Surrogate-model predictions

formula & method & remark & work of separation [J/m²] \\
\hline
Pm-3m Ti3AlC(100) on Pnma Pt2Ge3(100) & ML-estimated r2SCAN+rVV10 & - & 3.66 \\
film of CuAl₂(211) on SmRh(100) & ML-estimated r2SCAN+rVV10 & - & 4 \\
film of MgSiAs₂(001) on GaSb(100) & ML-estimated r2SCAN+rVV10 & - & 2.36 \\
film of Tc(10-10) on Sb₂Te₃(0001) & ML-estimated r2SCAN+rVV10 & this method failed a lab check: work of separation & 1.78 \\
film of Al(100) on Bi₁₂SiO₂₀(110) & ML-estimated r2SCAN+rVV10 & this method failed a lab check: work of separation & 1.44 \\
film of NiAs(10-11) on VB₂(10-11) & ML-estimated r2SCAN+rVV10 & - & 2.68 \\
film of Ti₅Se₄(110) on PtGe₂(010) & ML-estimated r2SCAN+rVV10 & - & 1.06 \\
TaSi₂(0001) (C40 structure)/TiN(001) interface & ML-estimated r2SCAN+rVV10 & this method has passed no lab check, and failed one on pairs that react & 2.42 \\